A machine-learned model estimated all of the following values to approximate the stated functional; they are not calculations or measurements. Some random noise has been added.

ML-predicted HSE06 puts the binding energy for the nearest-neighbour configuration of Sb occupying one Ga site and the Au_i defect in GaAs (F-43m) (remark: all defects neutral) at about 0.57 eV.
The binding energy (energy released when two neutral defects form a neutral pair) that ML-predicted HSE06 assigns to F at a site normally held by O adjacent to S occupying one O site in litharge-type SnO is 0.74 eV.
Applied to a pair of adjacent defects in monolayer WS2 comprising As on the W sublattice and substitutional Br on the S site, ML-predicted HSE06 gives the defect-pair binding energy (all species neutral, positive for attraction) as 3.05 eV.
In the ML-predicted HSE06 description of BN (F-43m) with substitutional Cu on the B site sitting right next to Ga occupying one B site, the binding energy (separated minus paired, all defects neutral) is about 0.3 eV.
With ML-predicted HSE06, the pairwise binding energy for the first-neighbour pair formed by one Mo atom in an interstitial position and Hf substituting for Ga in β-Ga2O3 (remark: all defects neutral) is about 0.24 eV.
ML-predicted HSE06 binding energy for Te on the O sublattice and Ni substituting for Be in adjacent positions in the wurtzite BeO lattice (remark: all defects neutral): 2.5 eV.
We consider a pair of adjacent defects in SiC (F-43m) comprising an extra Sc atom between lattice sites and a single Li interstitial, for which the ML-predicted HSE06 binding energy (drop in energy from two distant neutral defects to one neutral pair) is about 0.9 eV.
The ML-predicted HSE06 neutral-pair binding energy (positive when the pair is more stable than its separate neutral parts) for a defect pair in SnO2 (P42/mnm) with the Ti interstitial next to a single Ru atom replacing Sn is 3.8 eV.
Density functional theory with ML-predicted HSE06 puts the neutral complex binding energy for interstitial Ta as a nearest neighbour of a single Sb vacancy in GaSb at about 2.4 eV.
The ML-predicted HSE06 prediction for the binding energy (separated minus paired, all defects neutral) of Sb occupying one N site directly beside one Ag atom in an interstitial position in bulk hexagonal BN is about 0.7 eV.
When the Cr_i defect adjacent to one Ba atom in place of a host Ti atom in TiO2 (P42/mnm) is treated with ML-predicted HSE06, the neutral binding energy (referenced to the two isolated neutral defects, positive if pairing is favoured) is 4.3 eV.
The pair binding strength (energy by which the neutral pair lies below its separate neutral constituents) for an interstitial F atom and Sb substituting for O in adjacent positions in the Al2O3 (R-3c) lattice, according to ML-predicted HSE06, is 2.05 eV.
